Estimated by a model fitted to DFT

1. α-Al2O3 in R-3c, Zr on Al's site next to interstitial N: ML-HSE06 hybrid DFT binding energy (positive if they attract) (Zr_Al(+1) + N_i(0) → Zr_Al–N_i(+1)) 0.55 eV
2. 4H-CSi in P63mc, Mg–Au defect pair (Mg_C–Au_Si): ML-estimated HSE06 hybrid DFT binding energy (positive if they attract) (Fermi level at the valence band's top) 2.62 eV
3. HfO4Zr in Pc, In–As defect pair (In_Zr–As_Zr), alloy with ordered site occupancy: ML-HSE06 hybrid DFT binding energy (positive if they attract) (As_Zr(+1) + In_Zr(0) → As_Zr–In_Zr(+1)) 0.3 eV
4. AsGa, La–As defect pair (La_Ga–As_Ga): estimated HSE06 hybrid DFT binding energy (positive if they attract) (As_Ga(+1) + La_Ga(0) → As_Ga–La_Ga(+1)) 0.17 eV
5. monoclinic HfO2, H–P defect pair (H_i–P_Hf): ML-predicted HSE06 hybrid DFT binding energy (positive if they attract) (P_Hf(+1) + H_i(+1) → P_Hf–H_i(+2)) 0.51 eV
6. Si, Si–Be defect pair (Si_i–Be_i): ML-HSE06 hybrid DFT binding energy (positive if they attract) (Be_i(0) + Si_i(+2) → Be_i–Si_i(+2)) 1.7 eV
7. InGaZnO4 in P2/m, Li on In's site next to interstitial H, an ordered alloy: surrogate HSE06 hybrid DFT binding energy (positive if they attract) (between neutral defects) 3.45 eV
8. monoclinic O2Zr in P21/c, W–Mg defect pair (W_Zr–Mg_Zr): ML-HSE06 hybrid DFT binding energy (positive if they attract) (Mg_Zr(-2) + W_Zr(+2) → Mg_Zr–W_Zr(0)) 1.09 eV